Output of a DFT surrogate for materials that may not exist

When a-LaSiO$_{x}$ (La:Si = 93:7) is calculated with ML-r2SCAN+rVV10 (remark: a learned potential made the glass), the density (d) is 6.07 g/cm³.
We ran ML-r2SCAN meta-GGA on amorphous Nb–Zr–Sc alloy (77 at.% Nb, 12 at.% Zr and 11 at.% Sc) (remark: a learned potential made the glass) and found that its density (d) is 7.40 g/cm³.
We ran ML-r2SCAN+rVV10 on a-Hf$_{0.46}$La$_{0.21}$Ti$_{0.21}$Si$_{0.12}$O$_{x}$ (remark: a learned potential made the glass) and found that its density (d) is 6.82 g/cm³.
We ran ML-r2SCAN+rVV10 on amorphous Sb56S37Se7 (remark: a learned potential made the glass) and found that its density (d) is 4.87 g/cm³.
When a-Si-Ca-Al-O-N (cation ratio Si:Ca:Al = 70:17:13, N/(N+O) = 0.42) is calculated with ML-r2SCAN+rVV10 (remark: a learned potential made the glass), the density (d) is 2.81 g/cm³.
We ran ML-r2SCAN+rVV10 on amorphous germanium-selenium-sulfur (30 at.% Ge, 10 at.% Se and 60 at.% S) (remark: a learned potential made the glass) and found that its density (d) is 2.80 g/cm³.
We ran ML-r2SCAN+rVV10 on a-In$_{0.5}$Ga$_{0.28}$Si$_{0.16}$Ge$_{0.06}$O$_{x}$ (remark: a learned potential made the glass) and found that its density (d) is 5.56 g/cm³.
We ran ML-r2SCAN+rVV10 on amorphous Zn35Ga33Si32 oxide (remark: a learned potential made the glass) and found that its density (d) is 4.14 g/cm³.
We ran ML-r2SCAN meta-GGA on amorphous titanium-nickel-iron alloy (60 at.% Ti, 30 at.% Ni and 10 at.% Fe) (remark: a learned potential made the glass) and found that its density (d) is 6.01 g/cm³.
We ran ML-r2SCAN+rVV10 on amorphous In55Ga15Al30 (remark: a learned potential made the glass) and found that its density (d) is 5.72 g/cm³.
When amorphous Zr35Hf34Sn17Ga14 oxide is calculated with ML-r2SCAN+rVV10 (remark: a learned potential made the glass), the density (d) is 7.02 g/cm³.
We ran ML-r2SCAN+rVV10 on amorphous Sn47Zn28Mg25 oxide (remark: a learned potential made the glass) and found that its density (d) is 5.73 g/cm³.
We ran ML-r2SCAN meta-GGA on a-Mo–B–P (32 at.% Mo, 52 at.% B and 16 at.% P) (remark: a learned potential made the glass) and found that its density (d) is 6.52 g/cm³.
We ran ML-r2SCAN meta-GGA on amorphous Co–Zr–P alloy (69 at.% Co, 12 at.% Zr and 19 at.% P) (remark: a learned potential made the glass) and found that its density (d) is 7.86 g/cm³.
When a-Ta$_{0.71}$Sc$_{0.19}$Zr$_{0.1}$O$_{x}$ is calculated with ML-r2SCAN+rVV10 (remark: a learned potential made the glass), the density (d) is 7.02 g/cm³.
We ran ML-r2SCAN+rVV10 on amorphous Si12Te60S28 (remark: a learned potential made the glass) and found that its density (d) is 4.48 g/cm³.
We ran ML-r2SCAN+rVV10 on amorphous Ba57Zr43 oxide (remark: a learned potential made the glass) and found that its density (d) is 5.28 g/cm³.
When a-AlTiHfO$_{x}$ (Al:Ti:Hf = 79:12:9) is calculated with ML-r2SCAN+rVV10 (remark: a learned potential made the glass), the density (d) is 4.05 g/cm³.
When a-In–Sb–Te (29 at.% In, 36 at.% Sb and 35 at.% Te) is calculated with ML-r2SCAN+rVV10 (remark: a learned potential made the glass), the density (d) is 6.11 g/cm³.
When a-Ge–Sb–Te (19 at.% Ge, 42 at.% Sb and 39 at.% Te) is calculated with ML-r2SCAN+rVV10 (remark: a learned potential made the glass), the density (d) is 5.85 g/cm³.
We ran ML-r2SCAN+rVV10 on a-SiTiBO$_{x}$ (Si:Ti:B = 84:10:6) (remark: a learned potential made the glass) and found that its density (d) is 2.27 g/cm³.
We ran ML-r2SCAN+rVV10 on a-Zr–As–Te (8 at.% Zr, 46 at.% As and 46 at.% Te) (remark: a learned potential made the glass) and found that its density (d) is 5.29 g/cm³.
When amorphous Te52Si48 oxide is calculated with ML-r2SCAN+rVV10 (remark: a learned potential made the glass), the density (d) is 4.19 g/cm³.
We ran ML-r2SCAN meta-GGA on amorphous Co95Hf5 (remark: a learned potential made the glass) and found that its density (d) is 9.45 g/cm³.